Estimates for ideal, clean interfaces

[estimated r2SCAN+rVV10] Pnma TiSi(110) on R-3m BaGeF6(01-12) (remark: this method failed a lab check: work of separation): ideal work of separation (W_sep) = 1 J/m2
[estimated r2SCAN+rVV10] Cu3Al(001) [Pmmn] deposited on TiRe(110) [Pm-3m]: ideal work of separation (W_sep) = 4.1 J/m2
[estimated r2SCAN+rVV10] Pm-3m CsPbCl3(100) on F-43m AlAs(100): ideal work of separation (W_sep) = 1.2 J/m2
[estimated r2SCAN+rVV10] MoTe2(0001) [P6_3/mmc] deposited on NaF(100) [Fm-3m]: ideal work of separation (W_sep) = 0.3 J/m2
[estimated r2SCAN+rVV10] LaMg3(100) [Fm-3m] deposited on Hf5Si3(10-10) [P6_3/mcm]: ideal work of separation (W_sep) = 2.5 J/m2
[estimated r2SCAN+rVV10] ThP(100) [Fm-3m] deposited on Ta2GaC(0001) [P6_3/mmc]: ideal work of separation (W_sep) = 3 J/m2
[estimated r2SCAN+rVV10] In(110) [I4/mmm] deposited on Zr3Te(110) [I-4]: ideal work of separation (W_sep) = 2.9 J/m2
[estimated r2SCAN+rVV10] Zr2InN(0001) [P6_3/mmc] deposited on KZnF3(100) [Pm-3m] (remark: this method failed a lab check: work of separation): ideal work of separation (W_sep) = 2.9 J/m2